Output of a DFT surrogate for real and hypothetical materials (not simulated directly).

orthorhombic ZrTiV₂W₂C₆ [Immm, #71] by ML-DFT (r2SCAN) => widest phononic band gap 139 cm^-1
Fm-3m YH2(111) on P21/m V2O5(001) by ML-r2SCAN+rVV10 => d_min (film–substrate) 2.08 Å
Sr15TiO17 [Pmm2] by ML-r2SCAN and r2SCAN+rVV10 => ionic contribution to the dielectric constant 13.3
tetragonal BaS₃ [P-42₁m, #113], substitutional F impurity at the S site, in the growth that favours it most by ML-r2SCAN+rVV10 with HSE06 band edges (remark: further charges may be stable) => charge-state -1 formation energy (EF at the VB maximum) 2.37 eV
orthorhombic Y₆CoGe₂ [Imm2, #44] by ML-DFT (r2SCAN) => ρλ along the most favorable axis 38.1 ×10⁻¹⁶ Ω m²
LaCrAsO [P4/nmm] by ML-DFT (r2SCAN) => vibrational Helmholtz energy A_vib at 200 K 17.8 meV atom⁻¹
rhombohedral Sb(0001)/orthorhombic AlGaN₂(100) [wurtzite (11-20)] contact by ML-r2SCAN+rVV10 with HSE06 band edges (remark: this method failed a lab check) => EF − Ev at the interface 2.33 eV
hexagonal NiHg₂ [P6/mmm, #191] by ML-DFT (r2SCAN) => density 13.9 g/cm³
tetragonal Sr₄MgMn₂O₆S₂ [P-4m2, #115], neutral missing Sr atom, Sr-rich by ML-DFT (r2SCAN) => ΔM_net -2.26 μB
tetragonal IrPd₄Ga₅ [P4/mmm, #123] by ML-DFT (r2SCAN) => −ε′/ε″ (633 nm) 0.52
monoclinic Au₄Ni₂Ga₃ [C2/m, #12] by ML-DFT (r2SCAN) => lowest plasmon energy 12.9 eV
Sr5In3Cl12F19 [Pnma], at 300 K by ML-DFT (r2SCAN) => heat-capacity-weighted mean anharmonic linewidth relative to frequency (%) 5.86
hexagonal AgMnLi₂ [P6₃/mmc, #194] by ML-DFT (r2SCAN) => reflectivity at 650 nm 69.2 %
rhombohedral Sr₃Po₂Br₂ [R-3m, #166] by ML-r2SCAN+rVV10 shifted to the HSE06 gap => RI at 589 nm (along c) 2.37
triclinic La₂Mo₂O₉ [P-1, #2], La antisite on the Mo site by ML-DD-RSH-CAM (remark: further charges may be stable) => Ec − ε(+/0) 3.33 eV
TbRu4Sb12 [Im-3] by ML-DFT (r2SCAN) => CIELAB lightness 76.4
tetragonal AgAlBi₂ [P4/mmm, #123] by ML-r2SCAN+rVV10 => electronic density of states at the Fermi level N(EF) 0.376 per eV per atom
orthorhombic Sr₂Cu [Pnnm, #58] by ML-DFT (r2SCAN) => DOS at the Fermi level (SOC included) 0.66 per eV per atom
monoclinic RbSc(NH₂)₄ [C2/c, #15] by ML-r2SCAN with spin–orbit coupling => energy separation of the spin-split conduction bands 0.0 meV
cubic NbV₁₃In₂Ge₂Sb₄ [Pm-3, #200] by ML-DFT (r2SCAN) => E_coh per atom 4.32 eV atom⁻¹
monoclinic Cu(NH₃)₂TiO₃ [P2₁/c, #14] by ML-r2SCAN+rVV10 shifted to the HSE06 gap => Abbe number Vd 29.5
orthorhombic Nb₂Zn [Cmcm, #63] by ML-DFT (r2SCAN) => lowest plasmon energy 18.8 eV
tetragonal Na₃Ba(O₂)₄ [I4/mmm, #139] by ML-DFT (r2SCAN) => lowest plasmon energy 0.8 eV
monoclinic Sc₂Mn₂Al₃NiAg [C2/c, #15] by ML-DFT (r2SCAN) => R at the reflectance dip 46.6 %